Surrogate-model predictions

| compound | theory | remark | work of separation [J/m²] |
|---|---|---|---|
| cubic Cr$_3$Si(110)/orthorhombic Ni$_2$Si(001) junction | ML-estimated r2SCAN+rVV10 | - | 5.63 |
| cubic YPt$_3$(100)/tetragonal TiAl$_3$(112) junction | ML-estimated r2SCAN+rVV10 | - | 4.58 |
| Fm-3m PbSe(110) on Pa-3 MgSe2(100) | ML-estimated r2SCAN+rVV10 | - | 0.39 |
| cubic LuIr$_2$(110)/cubic CeO$_2$(110) junction | ML-estimated r2SCAN+rVV10 | this method failed a lab check: work of separation | 2.31 |
| trigonal Ta$_2$C(01-11)/cubic ErMg(110) junction | ML-estimated r2SCAN+rVV10 | - | 2.83 |
| tetragonal Th$_2$N$_2$Te(101)/tetragonal BaS$_3$(101) junction | ML-estimated r2SCAN+rVV10 | - | 0.83 |
| orthorhombic RbO(001)/hexagonal K$_3$As(10-10) junction | ML-estimated r2SCAN+rVV10 | - | 0.26 |
| Fm-3m PtIn2(111) on P63/mmc Ti2GaN(0001) | ML-estimated r2SCAN+rVV10 | - | 3.09 |
| cubic ThRh$_3$(100)/monoclinic Co$_2$Al$_9$(001) junction | ML-estimated r2SCAN+rVV10 | - | 5.99 |
| P63/mmc Ti(0001) on P63/mcm Ti5Si3(10-11) | ML-estimated r2SCAN+rVV10 | - | 4.07 |
| orthorhombic BaPbO$_3$(001)/tetragonal HfO$_2$(100) junction | ML-estimated r2SCAN+rVV10 | - | 2.21 |
| cubic SrTl(110)/cubic Fe$_3$Al(111) junction | ML-estimated r2SCAN+rVV10 | - | 1.91 |
| P3121 AlPO4(0001) on P63/mmc LiNbO2(0001) | ML-estimated r2SCAN+rVV10 | - | 2.09 |
| tetragonal MnAl(001)/orthorhombic PdGe(011) junction | ML-estimated r2SCAN+rVV10 | - | 2.73 |
| rhombohedral BaTiO$_3$(11-20)/cubic NaCl(100) junction | ML-estimated r2SCAN+rVV10 | - | 0.51 |
| cubic NbRh$_3$(100)/cubic HfW$_2$(100) junction | ML-estimated r2SCAN+rVV10 | - | 5.62 |
| Pnnm OsSb2(010) on F-43m ScNiBi(110) | ML-estimated r2SCAN+rVV10 | - | 1.84 |
| P-62m Pd2Si(10-10) on P4/mbm RbAlF4(111) | ML-estimated r2SCAN+rVV10 | this method failed a lab check: work of separation | 0.4 |
| trigonal IrGe$_4$(10-11)/cubic ScAl$_3$(110) junction | ML-estimated r2SCAN+rVV10 | - | 2.31 |
| cubic Ta(110)/cubic LiZnN(100) junction | ML-estimated r2SCAN+rVV10 | this method failed a lab check: work of separation | 2.46 |
| cubic PdGa(110)/cubic Pd(111) junction | ML-estimated r2SCAN+rVV10 | - | 3.87 |
| monoclinic Ni$_3$Sn$_4$(001)/rhombohedral Ni$_3$Se$_2$(01-12) junction | ML-estimated r2SCAN+rVV10 | - | 1.35 |
| interface between Zn(0001) and LaOBr(001) (matlockite type) | ML-estimated r2SCAN+rVV10 | this method failed a lab check: a work of adhesion's change between two substrates | 0.27 |
| hexagonal Ti$_5$Si$_3$(10-10)/cubic Na(100) junction | ML-estimated r2SCAN+rVV10 | - | 1.2 |